Surrogate-model predictions

Compound & Method & Remark & Work of separation W$_{sep}$ [J/m^2] \\
\hline
YZn(110)/rhombohedral GeTe(11-20) & ML-estimated r2SCAN+rVV10 & this method failed a lab check: work of separation & 1.89 \\
Fm-3m Pd(111) on P4/nmm HfSiS(001) & ML-estimated r2SCAN+rVV10 & - & 1.94 \\
Pd$_{7}$Se$_{2}$(001)/ZnGeAs$_{2}$(100) & ML-estimated r2SCAN+rVV10 & this method failed a lab check: work of separation & 2.33 \\
LiO(10-10)/SrMg$_{2}$N$_{2}$(0001) & ML-estimated r2SCAN+rVV10 & - & 1.01 \\
ZrSiS(001)/Cs$_{2}$SnCl$_{6}$(110) & ML-estimated r2SCAN+rVV10 & this method failed a lab check: work of separation & 0.25 \\
monoclinic MoO$_{2}$(10-1)/Nb$_{5}$Ge$_{3}$(101) & ML-estimated r2SCAN+rVV10 & - & 2.95 \\
Rb$_{2}$CaH$_{4}$(001)/BaAgP(10-10) & ML-estimated r2SCAN+rVV10 & - & 0.66 \\
Be(10-10)/LiZn(110) & ML-estimated r2SCAN+rVV10 & - & 2.45 \\
Cmm2 V2MoO8(010) on Pm-3m BaSnO3(100) & ML-estimated r2SCAN+rVV10 & - & 1.17 \\
rhombohedral Al$_{2}$O$_{3}$(01-12)/DyCl$_{3}$(010) & ML-estimated r2SCAN+rVV10 & - & 0.42 \\
ZrNi$_{3}$(0001)/HfTe$_{2}$(0001) & ML-estimated r2SCAN+rVV10 & - & 1.34 \\
P63/mmc K3Sb(0001) on P-3m1 MgO2H2(0001) & ML-estimated r2SCAN+rVV10 & - & 0.43 \\
Cu$_{3}$Sn(021)/Nb$_{4}$AlC$_{3}$(0001) & ML-estimated r2SCAN+rVV10 & - & 3.58 \\
Ti(10-11)/Cr(100) & ML-estimated r2SCAN+rVV10 & - & 3.69 \\
TaMoN(001)/CaCO$_{3}$(10-14) & ML-estimated r2SCAN+rVV10 & this method failed a lab check: work of separation & 1.01 \\
Nb$_{5}$Ge$_{3}$(211)/Be(0001) & ML-estimated r2SCAN+rVV10 & - & 3.19 \\
Pt(111)/Sr$_{3}$P$_{2}$O$_{8}$(0001) & ML-estimated r2SCAN+rVV10 & this method failed a lab check: work of separation & 0.7 \\
β-Co(110)/TbHg(110) & ML-estimated r2SCAN+rVV10 & - & 3.14 \\
F-43m CuI(110) on P3m1 CuScS2(11-20) & ML-estimated r2SCAN+rVV10 & - & 0.49 \\
cubic La(100)/Th(111) & ML-estimated r2SCAN+rVV10 & - & 1.95 \\
Cmc21 Cs2S3(010) on Fd-3m Si(110) & ML-estimated r2SCAN+rVV10 & - & 0.5 \\
P4/mmm FePt(001) on Fm-3m TaC(100) & ML-estimated r2SCAN+rVV10 & - & 3.48 \\
Ir$_{3}$Ge$_{7}$(100)/Li$_{3}$NbO$_{4}$(100) & ML-estimated r2SCAN+rVV10 & this method failed a lab check: work of separation & 0.78 \\
Re(0001) on a ZrN(110) substrate & ML-estimated r2SCAN+rVV10 & this method has passed no lab check, and failed one on pairs that react & 4.06 \\
R-3m Bi(01-12) on Fm-3m Pd(110) & ML-estimated r2SCAN+rVV10 & - & 2.6 \\
Yb(110)/GaSe(0001) (P6$_{3}$/mmc) & ML-estimated r2SCAN+rVV10 & this method failed a lab check: work of separation & 0.92 \\
ZrAl$_{3}$(001)/TiRu(110) & ML-estimated r2SCAN+rVV10 & - & 3.96 \\
Fm-3m Co(110) on Pm-3m MgAg(110) & ML-estimated r2SCAN+rVV10 & - & 2.57 \\
LaH$_{2}$(111)/Zr$_{5}$Te$_{6}$(10-10) & ML-estimated r2SCAN+rVV10 & - & 1.5 \\
R32 Ni3Se2(10-11) on P-3m1 PtS2(0001) & ML-estimated r2SCAN+rVV10 & this method failed a lab check: work of separation & 0.69 \\
ZrNi$_{3}$(10-11)/VIr$_{3}$(100) & ML-estimated r2SCAN+rVV10 & - & 5.88 \\
Fm-3m Au(111) on P63/mmc CaIn2P2(0001) & ML-estimated r2SCAN+rVV10 & this method failed a lab check: work of separation & 2.27 \\